These calculated values have been blurred a little, so none is exact

approximate hybrid DFT (HSE06) predicts that the Ge_Si–S_O complex in alpha-quartz SiO2 (remark: Ge_Si–S_O(+3) may not be converged; the host may rearrange around Ge_Si–S_O(+3); S_O(+2) may not be converged; the host may rearrange around S_O(+2)) has a binding energy (positive if they attract) (Ge_Si(0) + S_O(+2) + h⁺ → Ge_Si–S_O(+3)) of 1.36 eV.